Rough figures, taken from calculations and perturbed at random

ferroelectric orthorhombic HfO2, 1NN complex of a single H interstitial with a vacant Hf site
functional: approximate HSE06
remark: the host may rearrange around v_Hf–H_i(+2); a lower state of v_Hf–H_i(+2) may be missing; the host may rearrange around v_Hf–H_i(+1)
ε(+2/+1) referenced to the valence band edge: 0.6 eV